Surrogate-model predictions

HfO2 (space group Pca21), Al on Hf's site next to interstitial Li; ML-predicted HSE (remark: shallow levels aren't counted); transition level above valence band (0/-1) 5.82 eV
corundum (aluminum oxide), S(O)–S(O); ML-estimated HSE; binding energy (positive if they attract) (S_O(+1) + S_O(+1) → S_O–S_O(+2)) 1.63 eV
beta-Ga2O3 (space group C2/m), Sr on Ga's site next to interstitial vanadium (V, which isn't a vacancy); ML-HSE; binding energy (positive if they attract) (Sr_Ga(-1) + vanadium_i(+2) → Sr_Ga–vanadium_i(+1)) 0.96 eV